## Rb2SrTa2O7 (I4/mmm), (101) surface, from the bulk band edges
ML-HSE results
ionisation energy: 5.41 eV

## SrHfS₃ (strontium hafnium sulfide) (Pnma, #62), sulfur-on-hafnium antisite defect
ML-HSE results
remark: further charges may be stable
E(0/−1) - E_VBM: 1.44 eV

## La2CuCoO6 (R-3), at 300 K
ML-r2SCAN+U results
isotopically pure lattice thermal conductivity: 2.71 W m⁻¹ K⁻¹

## Pr₃RuZn₂ (011̄1) (P3̄m1, #164)
ML-r²SCAN results
electron work function: 2.85 eV

## Hf3Zr2Al3N (I4/mmm)
ML-GGA-PBEsol results
formation energy: -0.75 eV atom⁻¹

## Ru2PtP (I-4), (110) surface
ML-r²SCAN results
electron work function: 4.91 eV

## Hf₃₁.₉Al₅.₆O₄₃.₁N₁₉.₄ glass
ML-r2SCAN with HSE06's shift results
remark: a learned potential made the glass; this method failed a lab check
predicted Tauc band gap: 3.71 eV

## Sn (100)/KCl (110) interface
ML-r2SCAN+rVV10 results
remark: this method failed a lab check
W_sep: 0.26 J m-2

## SnS monolayer/Rh (111) interface
ML-r2SCAN+rVV10 results
ideal work of separation (unrelaxed): 2.05 J m-2

## Sc3Pd2 (I4/mmm)
ML-r²SCAN results
bulk resistivity at room temperature: 23.8 μΩ cm

## CuIn₂PSe₂ (I4̄m2, #119), iron interstitial defect
an ML model of the study of a defect (r2SCAN+rVV10, against HSE06's band edges) results
remark: further charges may be stable
defect formation energy for a midgap Fermi level, minimized over the allowed atomic chemical potentials: 1.93 eV

## Si₂₁Zr₁₂.₃O₆₆.₇ glass
ML-r2SCAN+rVV10 results
remark: a learned potential made the glass
modulus of elasticity: 75 GPa

## Os2B2N (R-3m), (01-12) surface
ML-r²SCAN results
electron work function: 5.20 eV

## Ir₉Mg (001) (Cmmm, #65)
ML-r²SCAN results
specific surface energy: 2.32 J m-2

## bilayer Hf₂PS₂
ML-r2SCAN+rVV10 results
remark: this method failed a lab check
work of separation W_sep: 0.324 J m-2

## PbCuO₂ (Imma, #74)
ML-r2SCAN+U results
effective hole mass: 1.09 m_e

## FrAg₂Cl₃ (Cm, #8)
ML-r2SCAN+rVV10 results
formation energy: -1.17 eV atom⁻¹

## BaNi₂Si (001) (Pmmn, #59)
ML-RPBE results
RPBE adsorption energy of CO: -1.28 eV

## Si₂₂.₁B₁₀.₈Li₄.₅O₆₂.₆ glass
ML-r²SCAN results
remark: a learned potential made the glass
static dielectric constant: 4.22

## YNp₂Pa₂TlCd₄O₁₉ (I4mm, #107)
ML-HSE results
electronic part of the relative permittivity (εel): 4.52

## AcScO₃ (Imma, #74), missing oxygen atom
ML-r2SCAN with HSE06 band edges results
remark: further charges may be stable
E(0/−1) - E_VBM: 5.20 eV

## K₂SrMo₂O₈ (P3̄m1, #164)
ML-HSE results
predicted electronic band gap: 6.01 eV

## H in Al at 850 K
ML-r²SCAN results
free energy change per solute atom on segregation from the bulk to grain boundaries: -0.18 eV

## YPt2 on BeTe(110)
ML-r2SCAN with HSE06 band edges results
remark: this method failed a lab check
Schottky barrier Φn: 1.66 eV

## P4/mbm YB₄ (100) on top of F4̄3m SiC (111)B, coincidence cell 2
ML-r2SCAN+rVV10 with HSE06 band edges results
remark: this method failed a lab check
Schottky barrier Φn: 0.57 eV

## MnWSi₄ (010) (Cmmm, #65)
ML-r²SCAN results
electron work function: 4.41 eV

## Ra₂HfSe₂S₂ (I4/mmm, #139)
ML-r²SCAN results
predicted electronic band gap: 1.16 eV

## Hf₆MoFe₅ (Cmmm, #65)
ML-GGA-PBEsol results
bulk resistivity at room temperature: 16.1 μΩ cm

## Fe₃Pt in contact with 4H-SiC (0001)
ML-r²SCAN results
interface energy per unit area: 2.32 J m-2

## HgO (Fm-3m), Hg migration by the interstitial mechanism, charge: 2, path: the easiest
ML-r2SCAN on a learned potential's paths results
Em: 0.11 eV

## GdTmGa₂S₆ (Aem2, #39), neutral missing sulfur atom, S-rich regime
ML-r2SCAN+rVV10 results
E_f: 2.67 eV

## LuNbO₄ (lutetium orthoniobate) (C2/c, #15), lanthanum replacing lutetium
ML-HSE results
remark: further charges may be stable
E(+1/0) - E_VBM: 0.71 eV